ML estimates for possibly hypothetical materials

We ran ML-r2SCAN+rVV10 on rhombohedral BaK₁₂S₂₅SbY₁₃ (No. 146) and found that its predicted band gap is 1.55 eV.

When hexagonal Ag₃In₆O₁₄Pd₃ (No. 194) is calculated with ML-r2SCAN+rVV10, the predicted band gap is 0.00 eV.

When rhombohedral LaN₈Sc₂Zr₅ (No. 166) is calculated with ML-DFT (LDA), the predicted band gap is 0.00 eV.

When hexagonal CrCs₈Hf₆Te₃ (No. 189) is calculated with ML-DFT-r2SCAN, the predicted band gap is 0.00 eV.